Learned estimates of DFT results for known or invented materials.

Calculations on Sc3MgCo (space group C2/m) with ML-r2SCAN yield a formation energy from the elements of -0.1 eV atom⁻¹.

With ML-r²SCAN+rVV10 with HSE06 band edges, we obtain for Li incorporated on the Zn sublattice in ordered Cd₀.₇₅Zn₀.₂₅Te (space group I4̄2m) (remark: further charges may be stable) an acceptor ionization energy (0/−) of 0.0 eV.

Calculations on FeCoP2 (space group Pmc21) with ML-PBEsol yield a predicted E_gap of 0.0 eV.

With ML-r²SCAN+rVV10, we obtain for amorphous Bi50K26Zr24 oxide (remark: a learned potential made the glass) a formation energy of -2.1 eV atom⁻¹.

With ML-r²SCAN+rVV10, averaged at 300 K, we obtain for AgIn₂La₃S₈ (space group I4̄3d) an avg. mh* of 2.3 mₑ.

With ML-HSE06, we obtain for BaB38N38 (space group P-1) a predicted E_gap of 2.6 eV.

Calculations on La4Rh7Au (space group P-1) with ML-r2SCAN yield a predicted E_gap of 0.0 eV.

Calculations on monolayer HfSe2 on Ti3C2Cl2 with ML-r²SCAN+rVV10 yield a work per unit area to rigidly separate the interface of 0.2 J/m^2.

Calculations on K incorporated on the Ba sublattice in AlZnBaF₇ (space group P2₁/c) (at the defect's most favorable μ limit) with ML-r²SCAN with HSE06 band edges (remark: further charges may be stable) yield a defect formation energy with EF halfway between the VBM and CBM of -1.5 eV.

With ML-r²SCAN+rVV10, we obtain for Tl₃CsBrF₃ (space group P3₁21) (remark: without LO-TO splitting) an ω_max(Γ) of 290 1/cm.

With ML-r²SCAN with HSE06 band edges, we obtain for CaAg/SiGe (001) (remark: this method failed a lab check) an electron injection barrier of 0.3 eV.

Calculations on MgPd on 6H-SiC(000-1) with ML-r2SCAN yield an interfacial energy γ of 1.8 J/m^2.

Calculations on ZrRuSi on Si(001) with ML-r²SCAN with HSE06 band edges (remark: this method failed a lab check) yield an electron injection barrier of 0.3 eV.

With ML-HSE06, we obtain for the (010) surface of FeP₂ (space group Pnnm) (from the bulk band edges) a valence band maximum below the vacuum level of 6.4 eV.

Calculations on the (001) surface of AgOCP (space group P2₁/m) (from the bulk band edges) with ML-HSE06 yield a valence band maximum below the vacuum level of 6.3 eV.

Calculations on the (11-20) surface of PbZrO3 (space group R3m) with ML-r2SCAN yield an OH adsorption energy (r2SCAN) of 0.4 eV.